Output of a DFT surrogate for known or invented materials (not first-principles results)

Within ML-r2SCAN+rVV10 with HSE06 band edges, a film of Cs2PbCl6(111) (Fm-3m) on CdCl2(0001) (R-3m) is found to have a valence offset (film less substrate) of 0.96 eV.

Within ML-r2SCAN+rVV10 with HSE06 band edges, a film of ZnTe(110) (F-43m) on Na2PtO2(001) (Immm) is found to have a valence offset (film less substrate) of -1.05 eV.

P63/mmc YSF(0001) on F-43m TaRuSb(110) was studied in ML-r2SCAN+rVV10 with HSE06 band edges, where its valence offset (film less substrate) equals -2.36 eV.

a film of Gd3NbO7(111) (Cmcm) on GdNbO4(110) (C2/c) was studied in ML-r2SCAN+rVV10 with HSE06 band edges (remark: 4f levels left out), where its valence offset (film less substrate) equals 0.62 eV.

Within ML-r2SCAN+rVV10 with HSE06 band edges, a film of CaPdF6(01-12) (R-3) on Si3Ge(112) (P-4m2) [diamond structure (110)] is found to have a valence offset (film less substrate) of -3.35 eV.

a film of La2SiO5(010) (P21/c) on Si(111) (Fd-3m), fit 2 was studied in ML-r2SCAN+rVV10 with HSE06 band edges, where its valence offset (film less substrate) equals -3.30 eV.

C2/c Ba2ZnO3(010) on P63/mmc WSe2(0001) was studied in ML-r2SCAN+rVV10 with HSE06 band edges, where its valence offset (film less substrate) equals 0.29 eV.

Within ML-r2SCAN+rVV10 with HSE06 band edges, a film of RbLuS2(10-14) (R-3m) on Si3Ge(112) (P-4m2) [diamond structure (110)] is found to have a valence offset (film less substrate) of -1.82 eV.

a film of ZnSnSb2(110) (I-42d) on PbTiO3(100) (P4mm) was studied in ML-r2SCAN+rVV10 with HSE06 band edges, where its valence offset (film less substrate) equals 1.98 eV.

Within ML-r2SCAN+rVV10 with HSE06 band edges, a film of SrHCl(001) (P4/nmm) on Pr2O2Se(0001) (P-3m1) (remark: 4f levels left out) is found to have a valence offset (film less substrate) of -1.74 eV.

a film of LaGaO3(110) (Pnma) on BaTiO3(100) (P4mm) was studied in ML-r2SCAN+rVV10 with HSE06 band edges, where its valence offset (film less substrate) equals -0.50 eV.

I-4 ZnGa2Se4(100) on R-3m KErS2(0001) was studied in ML-r2SCAN+rVV10 with HSE06 band edges (remark: 4f levels left out), where its valence offset (film less substrate) equals -1.94 eV.

a film of PbS(110) (Fm-3m) on YN(100) (Fm-3m), fit 2 was studied in ML-r2SCAN+rVV10 with HSE06 band edges, where its valence offset (film less substrate) equals 0.18 eV.

a film of LiBr(110) (Fm-3m) on Zn2SnO4(101) (Imma) [spinel (111)] was studied in ML-r2SCAN+rVV10 with HSE06 band edges, where its valence offset (film less substrate) equals 0.12 eV.

a film of Ca2AsI(0001) (R-3m) on Y6WO12(10-11) (R-3) was studied in ML-r2SCAN+rVV10 with HSE06 band edges, where its valence offset (film less substrate) equals 2.92 eV.

a film of LuPO4(100) (I41/amd) on BN(100) (F-43m) was studied in ML-r2SCAN+rVV10 with HSE06 band edges, where its valence offset (film less substrate) equals -2.96 eV.

Within ML-r2SCAN+rVV10 with HSE06 band edges, a film of LaAsTe(101) (Pnma) on SiC(110) (F-43m) is found to have a valence offset (film less substrate) of 1.53 eV.

a film of BaZnO2(0001) (P3121) on Bi2Se3(0001) (R-3m) was studied in ML-r2SCAN+rVV10 with HSE06 band edges, where its valence offset (film less substrate) equals -0.59 eV.

Within ML-r2SCAN+rVV10 with HSE06 band edges, a film of BP(111)B (F-43m) on Y2SiO5(20-1) (C2/c) is found to have a valence offset (film less substrate) of 3.74 eV.

Within ML-r2SCAN+rVV10 with HSE06 band edges, a film of GeAsSe(001) (Pnna) on PbI2(0001) (P63mc) [4H polytype] is found to have a valence offset (film less substrate) of 0.47 eV.

P4/nmm Ba2OTe(001) on Fm-3m Rb2PtCl6(111) was studied in ML-r2SCAN+rVV10 with HSE06 band edges, where its valence offset (film less substrate) equals 2.38 eV.

P63mc CdBr2(0001) [4H polytype] on F-43m CdTe(110) was studied in ML-r2SCAN+rVV10 with HSE06 band edges, where its valence offset (film less substrate) equals -2.44 eV.

Within ML-r2SCAN+rVV10 with HSE06 band edges, a film of WSe2(0001) (P63/mmc) on InN(0001)A (P63mc) is found to have a valence offset (film less substrate) of 0.53 eV.

Within ML-r2SCAN+rVV10 with HSE06 band edges, Fm-3m K2S(110) on F-43m BAs(110) is found to have a valence offset (film less substrate) of -1.95 eV.

a film of NaInS2(10-14) (R-3m) on NdSF(001) (P4/nmm) was studied in ML-r2SCAN+rVV10 with HSE06 band edges (remark: 4f levels left out), where its valence offset (film less substrate) equals 0.16 eV.

Within ML-r2SCAN+rVV10 with HSE06 band edges, a film of ScAl3C3(0001) (P63/mmc) on Cs2ZrCl6(100) (Fm-3m) is found to have a valence offset (film less substrate) of 4.62 eV.

a film of NaMgAs(001) (P4/nmm) on Cu2CdSiS4(010) (Pmn21) was studied in ML-r2SCAN+rVV10 with HSE06 band edges, where its valence offset (film less substrate) equals 1.70 eV.

R-3c Fe2O3(01-12) on F-43m InSb(110) was studied in ML-r2SCAN+rVV10 with HSE06 band edges, where its valence offset (film less substrate) equals -2.07 eV.

Within ML-r2SCAN+rVV10 with HSE06 band edges, R-3m RbSmO2(10-14) on R-3m Cs2O(0001) (remark: 4f levels left out) is found to have a valence offset (film less substrate) of -2.06 eV.

Within ML-r2SCAN+rVV10 with HSE06 band edges, a film of Al2O3(100) (C2/m) on LiCoO2(10-14) (R-3m) is found to have a valence offset (film less substrate) of -1.07 eV.

Within ML-r2SCAN+rVV10 with HSE06 band edges, a film of CdZnTe2(100) (P-4m2) [zincblende (110)] on Ba2NF(10-14) (R-3m) is found to have a valence offset (film less substrate) of -0.27 eV.

R-3m CaCN2(01-12) on P42/mnm CoF2(100) was studied in ML-r2SCAN+rVV10 with HSE06 band edges, where its valence offset (film less substrate) equals 1.06 eV.